Na3LiZr2O6 (space group C2/m) | ML-r²SCAN | ε_inf: 3.43
In10Si5Se3S2 (space group Cmm2) | ML-r²SCAN+rVV10 | isotropic average of the lattice thermal conductivity tensor at 300 K without isotopic disorder (phonon Boltzmann equation, r2SCAN meta-GGA): 4.5 W m⁻¹ K⁻¹
SrZnMn(AsO4)2 (space group P-1) | ML-HSE06 | ε_inf: 3.11
a-SiO2/a-HfO2 interface with Ce–Y oxide interlayer (cation ratio 50:50) | ML-r²SCAN (remark: a learned potential made the glass; this method failed a lab check; the HfO2 is largely crystalline) | shift in threshold voltage: -0.450 V
NaTaO3/CaHf0.5Ti0.5O3 on SrTiO3(001) | an ML model of a dielectric-dependent hybrid + SOC (remark: this method failed a lab check) | band offset CBM(CaHf0.5Ti0.5O3) − CBM(NaTaO3): 0.60 eV
a-Zn19.8Ga19.3Al4.8O56 | ML-r²SCAN+rVV10 (remark: a learned potential made the glass) | formation energy per atom (E_form): -1.97 eV/atom
sodium tetrachloromercurate(II) (Na2HgCl4) (space group Cmmm) | ML-r²SCAN+rVV10 | bulk elastic modulus: 22.3 GPa
TiIr2O4 (101) (space group C2/m) | ML-r²SCAN+rVV10 | specific surface energy: 1.29 J/m^2
Ir(111)/B-terminated ReB2(0001) stack | ML-r²SCAN+rVV10 (remark: this method failed a lab check) | ideal work of separation: 3.54 J/m^2
Cs2ZrTe3O12 (space group P4332) | ML-r²SCANh (remark: without LO-TO splitting) | top zone-centre optical mode: 866 cm^-1
manganese orthotitanate (Mn2TiO4) (space group Fd-3m), (211) slab | ML-r²SCAN+U+rVV10 | valence band maximum below the vacuum level: 5.12 eV
Rb3Mn2InCl9 (space group P-3m1) | ML-r²SCAN+U+rVV10 | formation energy: -1.81 eV/atom
ZrNi2Si2 on β-Ga2O3(-201) | ML-r²SCAN with HSE06 band edges (remark: this method failed a lab check) | Ec − EF at the interface: -0.20 eV
AgZr/a-HfO2 interface | ML-r²SCAN (remark: a learned potential made the glass; this method failed a lab check) | effective workfunction Φ_eff: 3.58 eV
Sc5VSb2 (space group P-4m2) | ML-r²SCAN | formation energy: -0.61 eV/atom
rhombohedral Bi2Se3(0001)/cubic C(110) heterointerface | ML-r²SCAN+rVV10 with HSE06 band edges | band offset VBM(Bi2Se3) − VBM(C): 0.99 eV
AlRhS3 (space group Pnma) | ML-r²SCAN | static k value: 9.0
Ba2Ti3CdGa4O10 (space group Cm) | ML-r²SCAN | predicted energy gap: 0.00 eV
DyAmMn2Zn2O12 (space group F-43m) | ML-r²SCAN | bulk elastic modulus: 171 GPa
HgMgSnS4 (110) (space group P4_122) | ML-r²SCAN+rVV10 | specific surface energy: 0.60 J/m^2
InAlP2 (113) (space group P-4m2) | ML-r²SCAN | specific surface energy: 0.96 J/m^2
SrMgP3O2N5 (space group P21/c) | ML-r²SCAN | electron band mass: 0.64 m₀
Sb (space group Cmce), dilute Se solute | ML-r²SCAN+rVV10 | solution energy relative to the elemental solute: -0.13 eV
CaCdBe2F8 (space group I-4m2) | ML-r²SCAN | electron band mass: 0.66 m₀